# Output of a DFT surrogate for materials that may not exist (not first-principles results)

Formula, Symmetry, Functional, "Average lattice thermal conductivity κ_L at 300 K without isotope scattering (Boltzmann transport equation, r2SCAN) [W/m·K]"
P2S2Se2SiZn, No. 15, ML-r²SCAN, 3.9